These calculated values have been blurred a little, so none is exact

## tetragonal GeO2, substitutional N on the O sublattice paired with N replacing an O atom
approximate HSE06 results
ε(+3/+2) above the valence band maximum: 1.52 eV

## monoclinic ZrO2 (P21/c), N-on-O substitution paired with N at a site normally held by O at nearest-neighbour distance
approximate HSE06 results
+4/+3 level, VBM-referenced: 1.47 eV